Machine-learning estimates, not calculations

According to ML-predicted r²SCAN+rVV10, a rhombohedral RbSmO₂(101̄4)/perovskite YScO₃(100) junction has an ideal work of separation of 1.1 J m⁻².